Estimated by a model fitted to DFT

With estimated r²SCAN+rVV10, we obtain for VNi$_{3}$(001) (I4/mmm) with a ZrTe(10$\bar{1}$1) (P$\bar{6}$m2) overlayer a work of separation of 3.3 J/m².